Estimated by a model fitted to DFT

ML-predicted r2SCAN+rVV10 predicts that a film of tetragonal CuAl₂ (101) on face-centered cubic Au (111) has an interfacial work of separation of 2.6 J m-2.
ML-predicted r2SCAN+rVV10 gives a film of B2 HoHg (100) on monoclinic Ti₈Se₃ (001) an interfacial work of separation of 2.77 J m-2.
ML-predicted r2SCAN+rVV10 gives a film of bcc Cr (100) on rhombohedral double perovskite Ba₂BiSbO₆ (101̄4) (remark: this method failed a lab check: work of separation) an interfacial work of separation of 2.23 J m-2.
ML-predicted r2SCAN+rVV10 predicts that a film of cubic YZn (100) on SiO₂ (101) [P4₁2₁2] (remark: this method failed a lab check: work of separation) has an interfacial work of separation of 3.03 J m-2.